# Properties predicted by machine learning for known or invented materials (not simulated directly)

Task: estimate the ML-r2SCAN result for a-In0.55Al0.29Sn0.16O1.58 (remark: a learned potential made the glass).
Answer: static relative permittivity 13.9